Machine-learning estimates, not calculations

α-Al2O3, Ag on Al's site next to Fe on Al's site by estimated HSE06 (remark: shallow levels aren't counted) → transition level above valence band (+2/+1) 0.36 eV